1. non-crystalline Lu18.6Hf17.9O63.6: ML-r2SCAN with HSE06's shift (remark: a learned potential made the glass; this method failed a lab check) estimated Tauc band gap 5.45 eV
2. non-crystalline Zr19.4Ga13.8Ta2.1O64.7: ML-r2SCAN with HSE06's shift (remark: a learned potential made the glass; this method failed a lab check) estimated Tauc band gap 5.03 eV
3. amorphous Ge10Sb36Te54: ML-r2SCAN with HSE06's shift (remark: a learned potential made the glass; this method failed a lab check) estimated Tauc band gap 0.59 eV
4. amorphous Bi43Te30Ti20Zn7 oxide: ML-r2SCAN with HSE06's shift (remark: a learned potential made the glass; this method failed a lab check) estimated Tauc band gap 3.56 eV
5. non-crystalline Sn24.8Zn7.9Si3.2O64: ML-r2SCAN with HSE06's shift (remark: a learned potential made the glass; this method failed a lab check) estimated Tauc band gap 2.39 eV
6. non-crystalline Si23Sc10.9Li2.6O63.6: ML-r2SCAN with HSE06's shift (remark: a learned potential made the glass; this method failed a lab check) estimated Tauc band gap 6.19 eV
7. non-crystalline tantalum-sulfur (16 at.% Ta and 84 at.% S): ML-r2SCAN with HSE06's shift (remark: a learned potential made the glass; this method failed a lab check) estimated Tauc band gap 1.89 eV
8. non-crystalline Hf24.1Ba19.7O33.2N23.1: ML-r2SCAN with HSE06's shift (remark: a learned potential made the glass; this method failed a lab check) estimated Tauc band gap 3.16 eV
9. non-crystalline Hf21.8Pb6.5Al4.7Ti3.3O63.7: ML-r2SCAN with HSE06's shift (remark: a learned potential made the glass; this method failed a lab check) estimated Tauc band gap 3.97 eV
10. non-crystalline silicon-tellurium-selenium (44 at.% Si, 45 at.% Te and 11 at.% Se): ML-r2SCAN with HSE06's shift (remark: a learned potential made the glass; this method failed a lab check) estimated Tauc band gap 1.34 eV
11. non-crystalline Al32.1Ta5.7O62.3: ML-r2SCAN with HSE06's shift (remark: a learned potential made the glass; this method failed a lab check) estimated Tauc band gap 5.16 eV
12. non-crystalline tungsten-tellurium-sulfur (25 at.% W, 41 at.% Te and 34 at.% S): ML-r2SCAN with HSE06's shift (remark: a learned potential made the glass; this method failed a lab check) estimated Tauc band gap 1.23 eV
13. amorphous Zr31Y28Zn21Ti20 oxide: ML-r2SCAN with HSE06's shift (remark: a learned potential made the glass; this method failed a lab check) estimated Tauc band gap 4.48 eV
14. amorphous As32Ge26Se42: ML-r2SCAN with HSE06's shift (remark: a learned potential made the glass; this method failed a lab check) estimated Tauc band gap 1.16 eV
15. non-crystalline Nb21.9Na21O41.1N16: ML-r2SCAN with HSE06's shift (remark: a learned potential made the glass; this method failed a lab check) estimated Tauc band gap 3.50 eV
16. non-crystalline La28.6Ta6Al3O62.4: ML-r2SCAN with HSE06's shift (remark: a learned potential made the glass; this method failed a lab check) estimated Tauc band gap 5.09 eV
17. non-crystalline Zr17.5Al8.1Ta6.4Si1.7O66.4: ML-r2SCAN with HSE06's shift (remark: a learned potential made the glass; this method failed a lab check) estimated Tauc band gap 5.03 eV
18. amorphous Bi66In34 oxide: ML-r2SCAN with HSE06's shift (remark: a learned potential made the glass; this method failed a lab check) estimated Tauc band gap 3.02 eV
19. non-crystalline La23.3B16Hf3.9O36.9N19.9: ML-r2SCAN with HSE06's shift (remark: a learned potential made the glass; this method failed a lab check) estimated Tauc band gap 3.73 eV
20. non-crystalline B25.6Mg8.9Si6.1O59.4: ML-r2SCAN with HSE06's shift (remark: a learned potential made the glass; this method failed a lab check) estimated Tauc band gap 7.14 eV
21. amorphous La41Zr33Ba18Ge8 oxide: ML-r2SCAN with HSE06's shift (remark: a learned potential made the glass; this method failed a lab check) estimated Tauc band gap 5.17 eV
22. non-crystalline Ta19.3Si5.4Hf5.4O69.9: ML-r2SCAN with HSE06's shift (remark: a learned potential made the glass; this method failed a lab check) estimated Tauc band gap 4.86 eV
23. non-crystalline Bi30.4Sc9.6O60: ML-r2SCAN with HSE06's shift (remark: a learned potential made the glass; this method failed a lab check) estimated Tauc band gap 3.11 eV
24. amorphous Ni69Nb22Al9 oxide: ML-r2SCAN with HSE06's shift (remark: a learned potential made the glass; this method failed a lab check) estimated Tauc band gap 4.07 eV
25. non-crystalline Si24.6B5.7P3.4O66.3: ML-r2SCAN with HSE06's shift (remark: a learned potential made the glass; this method failed a lab check) estimated Tauc band gap 8.07 eV
26. non-crystalline Al12.8Hf11.7Si11O64.5: ML-r2SCAN with HSE06's shift (remark: a learned potential made the glass; this method failed a lab check) estimated Tauc band gap 6.00 eV
27. non-crystalline magnesium-tellurium (18 at.% Mg and 82 at.% Te): ML-r2SCAN with HSE06's shift (remark: a learned potential made the glass; this method failed a lab check) estimated Tauc band gap 0.81 eV
28. amorphous Hf78Lu15Ti7 oxide: ML-r2SCAN with HSE06's shift (remark: a learned potential made the glass; this method failed a lab check) estimated Tauc band gap 4.52 eV
29. non-crystalline germanium-antimony-selenium (28 at.% Ge, 19 at.% Sb and 53 at.% Se): ML-r2SCAN with HSE06's shift (remark: a learned potential made the glass; this method failed a lab check) estimated Tauc band gap 1.00 eV
30. non-crystalline Si24.7P5.7Ca3O66.6: ML-r2SCAN with HSE06's shift (remark: a learned potential made the glass; this method failed a lab check) estimated Tauc band gap 7.38 eV
31. amorphous As31Si17Se52: ML-r2SCAN with HSE06's shift (remark: a learned potential made the glass; this method failed a lab check) estimated Tauc band gap 1.80 eV
32. amorphous Al51Ba33Ga16 oxide: ML-r2SCAN with HSE06's shift (remark: a learned potential made the glass; this method failed a lab check) estimated Tauc band gap 4.84 eV